Estimates, from a fitted model

Columns: ML-estimated cell parameter a [Å]; ML-estimated melting point [K]; ML-estimated bulk modulus [GPa]; ML-estimated heat conductivity [W/m·K]; ML-estimated volume per atom V₀ [Å³]
Cu3O12PrTi4 (Im-3), 7.9 1800 207 3.03 10.32
RbAsO3 (No. 221), 5.36 1000 35.4 3.04 16.90
Nd0.29Sr1.71NiO4 (No. 139), 4.55 1700 124 1.89 13.16
Gd3InC (Pm-3m), 4.84 1700 76 2.64 24.5
Y0.1Lu0.9MnO3 (P63cm), 6.5 2200 171 3.86 12.21
MAX-phase Zr2InN, 3.30 2200 157 21.0 17.09
La3Ru2Ga3 (No. 193), 8.2 1400 73 3.36 22.6
CoMnHfAl (No. 216), 6.26 1700 156 16.0 14.22